{"formula": "Cd2Si2AsP3", "sg": "C2", "case": "C in an interstitial position (C_i), in the growth environment that most promotes this defect", "xc": "ML-r2SCAN with HSE06 band edges", "remark": "further charges may be stable", "formation energy with Fermi level in mid gap [eV]": 3.9}